Crystal & Space group & System & Functional & Remark & Result \\
\hline
Y$_{2}$Co$_{3}$Al$_{9}$ & Cmcm, No. 63 & - & ML-DFT (r2SCAN) & - & Drude plasma energy ħΩ_p 2.86 eV \\
RbSm(SiO$_{3}$)$_{2}$ & C2/c, No. 15 & - & ML-DFT (r2SCAN) & 4f levels left out & predicted E$_{gap}$ 5.45 eV \\
amorphous SbS (atomic ratio Sb:S = 33:67) & - & - & ML-r2SCAN+D3 & a learned potential made the glass & E$_{form}$ -0.15 eV atom⁻¹ \\
K$_{2}$RbCr$_{3}$Te$_{4}$S$_{2}$ & R$\bar{3}$m, No. 166 & 300 K & ML-DFT (r2SCAN) & - & isotope-pure lattice thermal conductivity (LTC) 2.42 W/(m·K) \\
CsKGeS$_{3}$ & C2/m, No. 12 & - & ML-r2SCAN+rVV10 & - & electron effective mass m* 1.23 m₀ \\
Ba$_{3}$Pt$_{7}$In$_{2}$ & R$\bar{3}$m, No. 166 & - & ML-DFT (r2SCAN) & - & bulk modulus 110 GPa \\
TiIr$_{3}$/diamond(110) & - & - & ML-r2SCAN with HSE06 band edges & this method failed a lab check & electron barrier height 4.35 eV \\
Ta$_{3}$S$_{4}$ & P6$_{3}$/m, No. 176 & - & ML-DFT (r2SCAN) & without LO-TO splitting & top zone-centre optical mode 398 cm⁻¹ \\
amorphous SiO2/HfO2 with an oxide layer of 75% Y and 25% Ti & - & - & ML-DFT (r2SCAN) & a learned potential made the glass; this method failed a lab check; the HfO2 is largely crystalline & Vth change -0.276 V \\
Cs$_{2}$CdTe$_{2}$ & Ibam, No. 72 & - & ML-hybrid DFT (HSE06) & - & electronic contribution to the dielectric constant 4.42 \\
amorphous Sb87Sc13 oxynitride with 9% N & - & - & an ML model of a learned potential & - & density (d) 4.82 g/cm³ \\
Rb$_{3}$LiCe$_{2}$Sb$_{4}$ & P$\bar{3}$m1, No. 164 & 300 K & ML-DFT (r2SCAN) & - & isotope-pure lattice thermal conductivity (LTC) 1.78 W/(m·K) \\
In2PdP2 & P21/m & - & ML-DFT (r2SCAN) & - & enthalpy of formation -0.31 eV atom⁻¹ \\
(0 1 0)-oriented LiZr$_{2}$N$_{3}$ surface & Immm, No. 71 & - & ML-DFT (r2SCAN) & - & ionization potential 4.26 eV \\
Hf3Sc2Si4 & P41212 & - & ML-r2SCAN, quasi-harmonic to first order & - & r2SCAN-calculated average linear thermal expansivity at T = 300 K 8.2 ppm/°C \\
WMo5 & Cmmm & - & ML-DFT (r2SCAN) & - & predicted E$_{gap}$ 0.00 eV \\
Co$_{4}$Cu$_{2}$Au$_{5}$ & P2/m, No. 10 & - & ML-DFT (r2SCAN) & - & Drude plasma energy ħΩ_p 4.76 eV \\
(10$\bar{1}$0)-oriented FeRePtCu surface & P3m1, No. 156 & - & ML-DFT (r2SCAN) & - & surface energy 2.26 J/m^2 \\
Sr2AgIn & P21/m & - & ML-DFT (r2SCAN) & - & bulk modulus 27.9 GPa \\
iron tetraboride/aluminum nitride (0001) & - & - & ML-r2SCAN with HSE06 band edges & this method failed a lab check & electron barrier height 2.44 eV \\
AgCd/amorphous hafnium oxide, with 4.5 O/nm² at the interface & - & - & ML-DFT (r2SCAN) & a learned potential made the glass; this method failed a lab check & gate electrode EWF 5.16 eV \\
amorphous GeAsSb (atomic ratio Ge:As:Sb = 62:18:20) & - & - & ML-r2SCAN with HSE06's shift & a learned potential made the glass; this method failed a lab check & predicted Tauc band gap 0.32 eV \\
amorphous Ta57As43 oxynitride with 6% N & - & - & an ML model of a learned potential & - & density (d) 5.45 g/cm³ \\
Sc$_{2}$TaPRh$_{2}$O$_{12}$ & P4$_{2}$nm, No. 102 & - & ML-r2SCAN+U & - & Drude plasma energy ħΩ_p 0.47 eV \\